Estimated by a model fitted to DFT

crystal	space group	system	method	remark	result
α-quartz silica	-	Agᵢ migration, +2 charge state	ML-HSE	-	migration barrier 0.24 eV
beta-gallium oxide	-	Naᵢ–Feᵢ pair	surrogate HSE	-	binding energy (Fermi energy at mid-gap, energy released on pairing) -0.31 eV
baddeleyite-type hafnium oxide	-	Liᵢ–Vac(O) pair	estimated HSE	shallow levels aren't counted	(3+/1+) charge transition level above the VBM 3.4 eV
HZO	Pc	Vac(Zr)–Mg(Zr) pair, ordered alloy	ML-estimated HSE	shallow levels aren't counted	(2-/3-) charge transition level above the VBM 1.99 eV